Calculated results with some random noise added

Compound; Symmetry; Case; Method; Remark; Result
α-quartz SiO2; -; (Mg(Si) + P(Si)) complex; approximate HSE; -; pairing energy (positive means attraction) for Mg(Si)[2-] + P(Si)[+] -> (Mg(Si)–P(Si))[-] 3.1 eV
fcc Al; -; vacancy-mediated Mo diffusion on the Al sublattice; approximate r²SCAN; -; migration energy (E_m) for three-dimensional transport 2.91 eV
CuAu-type InGaAs2; -; (Be(Ga) + V(In)) complex, an ordered alloy; approximate HSE; "Be_Ga–v_In(0) can rearrange into a lower defect; the host may rearrange around Be_Ga–v_In(0); Be_Ga–v_In can rearrange into a lower defect; v_In can rearrange into a lower defect"; pairing energy (positive means attraction) for neutral defects 0.98 eV
monoclinic ZrO2; P21/c; Sr on Zr's site next to Ti on Zr's site; approximate HSE; "the host may rearrange around Sr_Zr–Ti_Zr(0); the host may rearrange around Sr_Zr(0)"; pairing energy (positive means attraction) for Sr(Zr)[0] + Ti(Zr)[0] -> (Sr(Zr)–Ti(Zr))[0] 0.44 eV